Surrogate-model predictions

When Cu_i-Cu_i in diamond-cubic Ge in #227 is calculated with ML-estimated HSE06, the complex binding energy (neutral pair from neutral constituents, positive if bound) is 0.05 eV.

When Mg_Si-B_C in 4H-SiC in #186 is calculated with ML-estimated HSE06, the complex binding energy (B_C^{0} + Mg_Si^{+1} ⇌ (B_C–Mg_Si)^{+1}, positive if bound) is 1.51 eV.

When Sc on B's site next to interstitial K in BN in F-43m is calculated with ML-HSE06, the complex binding energy (Sc_B^{0} + K_i^{+1} + 2 e⁻ ⇌ (Sc_B–K_i)^{-1}, positive if bound) is 0.66 eV.

When Si_i-Na_Zr in ZrSiO4 in #141 is calculated with estimated HSE06, the complex binding energy (Na_Zr^{-3} + Si_i^{0} ⇌ (Na_Zr–Si_i)^{-3}, positive if bound) is 1.15 eV.

We ran ML-HSE06 on W_Si-O_Hf in HfSiO4 in #141 and found that its complex binding energy (E_F at the CBM, positive if bound) is -0.21 eV.

When Ni_Hf-In_Hf in monoclinic HfO2 in #14 is calculated with ML-estimated HSE06, the complex binding energy (E_F at midgap, positive if bound) is -0.23 eV.

We ran ML-predicted HSE06 on Sn_Al-Sc_Al in rhombohedral LaAlO3 in #167 and found that its complex binding energy (E_F at the CBM, positive if bound) is 0.05 eV.

When Ca_Hf-Al_Hf in HfZrO4 in #7 (ordered alloy) is calculated with ML-predicted HSE06, the complex binding energy (Al_Hf^{-1} + Ca_Hf^{0} ⇌ (Al_Hf–Ca_Hf)^{-1}, positive if bound) is 1.22 eV.

When Be on In's site next to Si on In's site in bixbyite In2O3 in Ia-3 is calculated with surrogate HSE06, the complex binding energy (Be_In^{+1} + Si_In^{+1} ⇌ (Be_In–Si_In)^{+2}, positive if bound) is 0.76 eV.

When Ge_In-Ag_Zn in InGaZnO4 in #10 (ordered alloy) is calculated with ML-HSE06, the complex binding energy (E_F at the CBM, positive if bound) is 0.44 eV.

When Fe_i-Cr_i in c-Si is calculated with surrogate HSE06, the complex binding energy (Cr_i^{0} + Fe_i^{0} ⇌ (Cr_i–Fe_i)^{0}, positive if bound) is 0.56 eV.

We ran ML-predicted HSE06 on Li_i-Cu_i in alpha-quartz SiO2 and found that its complex binding energy (E_F at the VBM, positive if bound) is -1.48 eV.

When Ga_Sn-B_Sn in alpha-SnO is calculated with ML-estimated HSE06, the complex binding energy (E_F at the CBM, positive if bound) is -0.04 eV.

We ran estimated HSE06 on Lu_Ga-F_N in alpha-GaN and found that its complex binding energy (F_N^{0} + Lu_Ga^{0} ⇌ (F_N–Lu_Ga)^{0}, positive if bound) is 0.73 eV.

We ran surrogate HSE06 on S on C's site next to interstitial Cr in C in Fd-3m and found that its complex binding energy (S_C^{0} + Cr_i^{0} ⇌ (S_C–Cr_i)^{0}, positive if bound) is 3.41 eV.

We ran ML-predicted HSE06 on Y_Al-C_O in θ-Al2O3 and found that its complex binding energy (C_O^{+2} + Y_Al^{0} ⇌ (C_O–Y_Al)^{+2}, positive if bound) is 0.61 eV.

We ran surrogate HSE06 on Ni_i-N_O in rutile GeO2 and found that its complex binding energy (N_O^{-1} + Ni_i^{+1} ⇌ (N_O–Ni_i)^{0}, positive if bound) is 0.99 eV.

We ran ML-estimated HSE06 on Cr_i-Se_O in m-ZrO2 and found that its complex binding energy (Se_O^{+4} + Cr_i^{+3} ⇌ (Se_O–Cr_i)^{+7}, positive if bound) is -1.6 eV.

We ran ML-HSE06 on Sc_Al-As_N in 2H-AlN and found that its complex binding energy (As_N^{0} + Sc_Al^{0} ⇌ (As_N–Sc_Al)^{0}, positive if bound) is -0.05 eV.

We ran ML-HSE06 on V_P-Hf_In in zincblende InP and found that its complex binding energy (Hf_In^{+1} + V_P^{-1} ⇌ (Hf_In–V_P)^{0}, positive if bound) is 0.44 eV.

We ran estimated HSE06 on C_i-Ga_Te in zincblende CdTe in #216 and found that its complex binding energy (E_F at the VBM, positive if bound) is 0.46 eV.

When C_i-Mg_Ga in beta-Ga2O3 in #12 is calculated with estimated HSE06, the complex binding energy (Mg_Ga^{-1} + C_i^{+1} ⇌ (Mg_Ga–C_i)^{0}, positive if bound) is 0.63 eV.

When Li_i-Ca_Ga in CuAu-I ordered InGaAs2 (ordered alloy) is calculated with estimated HSE06, the complex binding energy (Ca_Ga^{-1} + Li_i^{+1} ⇌ (Ca_Ga–Li_i)^{0}, positive if bound) is 0.43 eV.

We ran ML-HSE06 on C on Si's site next to I on N's site in beta-Si3N4 in P63/m and found that its complex binding energy (C_Si^{-2} + I_N^{-1} ⇌ (C_Si–I_N)^{-3}, positive if bound) is 4.16 eV.